Provenance: each value below was estimated by a machine-learned model emulating the named method, and none was calculated or measured. Some random noise has been added.

The ML-predicted HSE06 result for the binding energy (separated minus paired, all defects neutral) of the first-neighbour pair formed by the S interstitial and Ru at a site normally held by Ge in SiGe is 1.13 eV.
Based on ML-predicted HSE06, the attachment energy (one extra neutral interstitial joining a neutral cluster, positive if bound) for an interstitial vanadium atom bound to a vacancy whose nearest neighbours include three N in Si (Fd-3m) is estimated at 1.6 eV.
The entry for an interstitial Au atom added to the B3V complex in germanium records the ML-predicted HSE06 trap binding energy (last interstitial only, all species neutral, positive if trapped) as about 4.61 eV.
For a defect pair in Ge with a single Y atom replacing Ge next to one Ni atom in an interstitial position, ML-predicted HSE06 gives the association energy (energy released on pairing, with all species neutral) as 2.5 eV.
ML-predicted HSE06 | a monovacancy with two Se substituted in its first shell in Si (Fd-3m) with an interstitial Zn atom attached | capture energy (drop in energy on adding one neutral interstitial to the neutral cluster) | 3.71 eV
What does ML-predicted HSE06 give for the pair binding energy (energy of the isolated neutral defects minus that of the neutral pair) of the Cr interstitial and substitutional S on the Si site in adjacent positions in the SiGe (F-43m) lattice? 0.9 eV.
